# Output of a DFT surrogate for materials that may not exist (not calculations)

[an ML model of a dielectric-dependent hybrid + spin-orbit coupling] β-In0.5Al1.5O3–β-Al0.5In0.25Ga1.25O3 heterointerface, (010) orientation, at the in-plane lattice constant of β-Al1.5Ga0.5O3 (remark: this method failed a lab check): electron barrier from the first layer into the second = -0.56 eV
[an ML model of a dielectric-dependent hybrid + spin-orbit coupling] Ba0.5Sr0.5Hf0.5Sn0.5O3–BiScO3 heterointerface, (001) orientation, at the in-plane lattice constant of SrZrO3 (remark: this method failed a lab check): electron barrier from the first layer into the second = -1.96 eV
[an ML model of a dielectric-dependent hybrid + spin-orbit coupling] PbZrO3–CaSnO3 heterointerface, (001) orientation, at the in-plane lattice constant of CaZr0.5Hf0.5O3 (remark: this method failed a lab check): electron barrier from the first layer into the second = -0.12 eV
[an ML model of a dielectric-dependent hybrid + spin-orbit coupling] LaGaO3–Ag0.5K0.5SbO3 heterointerface, (001) orientation, at the in-plane lattice constant of Ba0.5Pb0.5TiO3 (remark: this method failed a lab check): electron barrier from the first layer into the second = -3.93 eV
[an ML model of a dielectric-dependent hybrid + spin-orbit coupling] PbHf0.75Sn0.25O3/Ba0.5Pb0.5SnO3 on SrTiO3(001) (remark: this method failed a lab check): electron barrier from the first layer into the second = -0.60 eV
[an ML model of a dielectric-dependent hybrid + spin-orbit coupling] PbSnO3/Ba0.5Pb0.5Hf0.75Sn0.25O3 on La0.5Bi0.5Ga0.75In0.25O3(001) (remark: this method failed a lab check): electron barrier from the first layer into the second = 1.04 eV
[an ML model of a dielectric-dependent hybrid + spin-orbit coupling] KNbO3–AgNbO3 heterointerface, (001) orientation, at the in-plane lattice constant of NaNbO3 (remark: this method failed a lab check): electron barrier from the first layer into the second = 0.08 eV
[an ML model of a dielectric-dependent hybrid + spin-orbit coupling] β-Ga0.5Al1.5O3–β-Ga1.25Al0.75O3 heterointerface, (001) orientation, at the in-plane lattice constant of β-AlGaO3 (remark: this method failed a lab check): electron barrier from the first layer into the second = -0.69 eV
[an ML model of a dielectric-dependent hybrid + spin-orbit coupling] Ca0.5Pb0.5ZrO3/CaTiO3 on GdScO3(001) (remark: this method failed a lab check): electron barrier from the first layer into the second = -1.63 eV
[an ML model of a dielectric-dependent hybrid + spin-orbit coupling] SrZrO3/AgTaO3 on SrSnO3(001) (remark: this method failed a lab check): electron barrier from the first layer into the second = -1.62 eV
[an ML model of a dielectric-dependent hybrid + spin-orbit coupling] La0.5Y0.5Sc0.75Lu0.25O3/LaGa0.25Sc0.75O3 on SrTiO3(001) (remark: this method failed a lab check): electron barrier from the first layer into the second = -0.06 eV
[an ML model of a dielectric-dependent hybrid + spin-orbit coupling] AgNbO3–KSb0.25Ta0.75O3 heterointerface, (001) orientation, at the in-plane lattice constant of KTaO3 (remark: this method failed a lab check): electron barrier from the first layer into the second = 0.80 eV
[an ML model of a dielectric-dependent hybrid + spin-orbit coupling] La0.5Bi0.5Ga0.5Y0.5O3/NaSbO3 on PbHf0.5Ge0.5O3(001) (remark: this method failed a lab check): electron barrier from the first layer into the second = -2.49 eV
[an ML model of a dielectric-dependent hybrid + spin-orbit coupling] PbTiO3–SrGe0.25Ti0.75O3 heterointerface, (001) orientation, at the in-plane lattice constant of GdScO3 (remark: this method failed a lab check): electron barrier from the first layer into the second = 0.21 eV
[an ML model of a dielectric-dependent hybrid + spin-orbit coupling] LaScO3–LaSc0.75Ga0.25O3 heterointerface, (001) orientation, at the in-plane lattice constant of SrTiO3 (remark: this method failed a lab check): electron barrier from the first layer into the second = 0.18 eV
[an ML model of a dielectric-dependent hybrid + spin-orbit coupling] BaSnO3–BaSn0.5Zr0.5O3 heterointerface, (001) orientation, at the in-plane lattice constant of LaLu0.75Y0.25O3 (remark: this method failed a lab check): electron barrier from the first layer into the second = 3.59 eV